Estimates for ideal, clean interfaces

- MgSb₂O₆(001) [P4₂/mnm] with a PaAs₂(001) [P4/nmm] overlayer: ML-r²SCAN+rVV10 (remark: this method failed a lab check: work of separation) work of separation 3.12 J/m²
- PdGe(111) [Pnma] with a ZrN(100) [Fm-3m] overlayer: ML-r²SCAN+rVV10 work of separation 2.04 J/m²
- AgYTe₂(100) [P-42₁m] with a ScS(100) [Fm-3m] overlayer: ML-r²SCAN+rVV10 (remark: this method failed a lab check: work of separation) work of separation 0.4 J/m²
- NdAlO₃(10-14) [R-3c] with a ZnAs₂(100) [P2₁/c] overlayer: ML-r²SCAN+rVV10 work of separation 0.61 J/m²
- GeSe(100) [Pnma] with a RbTmS₂(10-14) [R-3m] overlayer: ML-r²SCAN+rVV10 work of separation 0.6 J/m²
- Tl₂PtCl₆(100) [Fm-3m] with a ZrO₂(100) [Pca2₁] overlayer: ML-r²SCAN+rVV10 work of separation 0.33 J/m²
- Na₃OCl(110) [Pm-3m] with a Ga₂Se₃(010) [Cc] overlayer: ML-r²SCAN+rVV10 work of separation 0.82 J/m²
- Zr₅Te₄(100) [I4/m] with a Mo(111) [Im-3m] overlayer: ML-r²SCAN+rVV10 work of separation 2.42 J/m²
- Ca₃GeO(110) [Imma] with a RbHoS₂(0001) [R-3m] overlayer: ML-r²SCAN+rVV10 work of separation 0.37 J/m²
- MoSi₂(001) [I4/mmm] with a FeNi(100) [P4/mmm] overlayer: ML-r²SCAN+rVV10 work of separation 3.93 J/m²
- MgGeP₂(101) [I-42d] with a ScAl₃(110) [Pm-3m] overlayer: ML-r²SCAN+rVV10 (remark: this method failed a lab check: work of separation) work of separation 1.63 J/m²
- MoS₂(0001) [P6₃/mmc] with a SiC(111)B [F-43m] overlayer: ML-r²SCAN+rVV10 work of separation 0.59 J/m²
- P6/mmm LaCu2(10-11) on P4/nmm BiOCl(001): ML-r²SCAN+rVV10 (remark: this method failed a lab check: work of separation) work of separation 0.66 J/m²
- R-3m Sb(0001) on P4/nmm NdSF(001): ML-r²SCAN+rVV10 (remark: this method failed a lab check: work of separation) work of separation 0.32 J/m²
- Cs(100) [Im-3m] with a Cu(100) [Fm-3m] overlayer: ML-r²SCAN+rVV10 work of separation 0.78 J/m²
- Co₂FeGa(111) [Fm-3m] with an YSi(111) [Cmcm] overlayer: ML-r²SCAN+rVV10 work of separation 3.56 J/m²
- PbBrF(001) [P4/nmm] with a CuAu(001) [P4/mmm] overlayer: ML-r²SCAN+rVV10 (remark: this method failed a lab check: work of separation) work of separation 0.69 J/m²
- PtSb(10-10) [P6₃/mmc] with a Ta₂Se(001) [P4/nmm] overlayer: ML-r²SCAN+rVV10 work of separation 0.47 J/m²
- GeTe(11-20) [R3m] with a Mo₃Ga(110) [Pm-3n] overlayer: ML-r²SCAN+rVV10 (remark: this method failed a lab check: work of separation) work of separation 3.08 J/m²
- CdBr₂(0001) [P6₃mc] with a TmTl(111) [Pm-3m] overlayer: ML-r²SCAN+rVV10 (remark: this method failed a lab check: work of separation) work of separation 0.95 J/m²
- GaAs(110) [F-43m] with a Pt₃Te₄(0001) [R-3m] overlayer: ML-r²SCAN+rVV10 (remark: this method failed a lab check: work of separation) work of separation 0.31 J/m²
- RuP₂(010) [Pnnm] with an Au(110) [Fm-3m] overlayer: ML-r²SCAN+rVV10 (remark: this method failed a lab check: work of separation) work of separation 2.15 J/m²
- Cmcm ScGe(111) on Pnma IrSi(011): ML-r²SCAN+rVV10 work of separation 2.47 J/m²
- ZnSe₂(110) [Pa-3] with a TiB(001) [Pnma] overlayer: ML-r²SCAN+rVV10 (remark: this method failed a lab check: work of separation) work of separation 3.35 J/m²